About these data: all values are estimated by a machine-learned model of the named method and are neither calculated nor measured. Some random noise has been added.

With exchange and correlation described by surrogate HSE06, the binding energy of the complex for neutral pair from neutral constituents (isolated defects minus complex) for the (Na_i–O_i) defect complex in cuprite (red copper oxide) is 1.43 eV.
Estimated binding energy E_b (neutral pair from neutral constituents, positive means attraction) for a Nb interstitial defect neighboring Re incorporated on the Zr sublattice in tetragonal zirconium orthosilicate (ZrSiO₄) (I4₁/amd) (surrogate HSE06): 7.2 eV.
Checked the surrogate HSE06 pairing energy (positive = bound) for neutral pair from neutral constituents for Ba on the B site paired with a B vacancy defect in cubic BAs and got 3.31 eV.
With the surrogate HSE06 functional, the binding energy (positive if they attract) (between neutral defects) for substitutional Te on the As site paired with substitutional vanadium on the Ga site in GaAs works out to about 0.3 eV.
The short answer is that the surrogate HSE06 neutral-state binding energy for one copper atom adsorbed on the sheet with chlorine occupying one S site as its nearest neighbour in single-layer WS₂ is 1.7 eV.
The table lists the surrogate HSE06 E_bind (positive if bound) for neutral pair from neutral constituents for a Se_O-Ta_Sn pair in rutile SnO₂ as about -0.5 eV.
With surrogate HSE06, the binding energy Eb (neutral defects, energy cost of separating the pair) for the vacancy-S pair (V_F–Sᵢ) in cubic CaF₂ is 5.88 eV.
The surrogate HSE06 data give the complex binding energy (neutral defects, > 0 is attractive) for As_O–Co_i in C-type Sc2O3 as 3.8 eV.
For a pair made of a Te dopant on an O site and a C dopant on an Al site in theta-Al$_2$O$_3$, the binding energy of the complex (neutral pair from neutral constituents, isolated defects minus complex) at the surrogate HSE06 level of theory is 0.9 eV.
What does surrogate HSE06 give for the E_b (energy cost of separating the pair) for neutral defects of the Zn_W-Al_i associate in 2H-tungsten(IV) selenide? 2.9 eV.
At the surrogate HSE06 level, the binding energy E<sub>b</sub> (neutral pair from neutral constituents, energy cost of separating the pair) for a vacancy of C next to Au on Si's site in 4H-SiC (P63mc) is 5.7 eV.
Applied to As on Ce's site next to Cu on Ce's site in ceria (CeO2) (Fm-3m), surrogate HSE06 gives the binding energy (positive if they attract) (between neutral defects) as about 2.3 eV.
The entry for Ni on Si's site next to interstitial Ru in 3C-SiC (F-43m) records the surrogate HSE06 binding energy Eb (positive = bound) for neutral defects as about 3.6 eV.
If surrogate HSE06 is used for a defect pair in single-layer MoTe₂ with the fluorine adatom next to a vacant Mo site, the resulting defect binding energy (pair and separate parts all uncharged, positive means bound) is about 1.3 eV.
